compound  symmetry  case  method  remark  result
Ta5B6(010)/MgCN2(01-12)  -  -  ML-r2SCAN+rVV10  this method failed a lab check  ideal work of separation 1.05 J/m2
Ba2O3Pd4  P2_1/c  -  ML-DFT (r2SCAN)  -  plasma energy 1.30 eV
MgZnSiGeP4  P-1  Si–Ge antisite pair, charge: 0  ML-DFT (r2SCAN)  -  close anti-site pair energy 0.00 eV
ScSe(100)/orthorhombic perovskite BaTiO3(100)  -  -  ML-r2SCAN+rVV10  this method failed a lab check  ideal work of separation 1.58 J/m2